{"formula": "Hg0.0625Mg0.9375S0.375Se0.625/In0.75Ga0.25P, coherently strained to (001)-oriented Hg0.375Cd0.625S", "xc": "ML-HSE06 + SOC", "remark": "this method failed a lab check", "barrier height for electrons going from Hg0.0625Mg0.9375S0.375Se0.625 to In0.75Ga0.25P [eV]": -0.47}
{"formula": "Al0.9375Ga0.0625As0.5625P0.4375/Cd0.0625Mg0.9375S on Ge(110)", "xc": "ML-HSE06 + SOC", "remark": "this method failed a lab check", "barrier height for electrons going from Al0.9375Ga0.0625As0.5625P0.4375 to Cd0.0625Mg0.9375S [eV]": 0.21}
{"formula": "ZnTe/Mg0.25Cd0.125Zn0.625O, coherently strained to (0001)-oriented ZnO", "xc": "ML-HSE06 + SOC", "remark": "this method failed a lab check", "barrier height for electrons going from ZnTe to Mg0.25Cd0.125Zn0.625O [eV]": -0.88}
{"formula": "In0.5Al0.5As/GaAs on AlP0.5625Sb0.4375(001)", "xc": "ML-HSE06 + SOC", "remark": "this method failed a lab check", "barrier height for electrons going from In0.5Al0.5As to GaAs [eV]": -0.21}
{"formula": "InP/AlAs0.5625Sb0.4375, coherently strained to (001)-oriented InP", "xc": "ML-HSE06 + SOC", "remark": "this method failed a lab check", "barrier height for electrons going from InP to AlAs0.5625Sb0.4375 [eV]": 0.57}
{"formula": "Ge/Al0.9375Ga0.0625As, coherently strained to (001)-oriented AlP", "xc": "ML-HSE06 + SOC", "remark": "this method failed a lab check", "barrier height for electrons going from Ge to Al0.9375Ga0.0625As [eV]": -0.30}
{"formula": "In0.5625Ga0.4375As/In0.6875Al0.3125As0.625P0.375, coherently strained to (001)-oriented GaAs", "xc": "ML-HSE06 + SOC", "remark": "this method failed a lab check", "barrier height for electrons going from In0.5625Ga0.4375As to In0.6875Al0.3125As0.625P0.375 [eV]": 0.43}
{"formula": "GaP0.375Sb0.625/In0.3125Al0.6875As0.125P0.875, coherently strained to (001)-oriented InP", "xc": "ML-HSE06 + SOC", "remark": "this method failed a lab check", "barrier height for electrons going from GaP0.375Sb0.625 to In0.3125Al0.6875As0.125P0.875 [eV]": -0.19}
{"formula": "Al0.9375Ga0.0625Sb/AlSb, coherently strained to (001)-oriented InAs", "xc": "ML-HSE06 + SOC", "remark": "this method failed a lab check", "barrier height for electrons going from Al0.9375Ga0.0625Sb to AlSb [eV]": 0.00}
{"formula": "Si0.125Ge0.875/Si0.96875Ge0.03125, coherently strained to (001)-oriented Si", "xc": "ML-HSE06 + SOC", "remark": "this method failed a lab check", "barrier height for electrons going from Si0.125Ge0.875 to Si0.96875Ge0.03125 [eV]": -0.32}
{"formula": "MgS0.9375Se0.0625/MgS, coherently strained to (001)-oriented In0.8125Al0.1875P", "xc": "ML-HSE06 + SOC", "remark": "this method failed a lab check", "barrier height for electrons going from MgS0.9375Se0.0625 to MgS [eV]": 0.02}
{"formula": "AlAs0.75P0.25/Cd0.375Mg0.625S, coherently strained to (110)-oriented In0.75Al0.25P0.9375Sb0.0625", "xc": "ML-HSE06 + SOC", "remark": "this method failed a lab check", "barrier height for electrons going from AlAs0.75P0.25 to Cd0.375Mg0.625S [eV]": -0.24}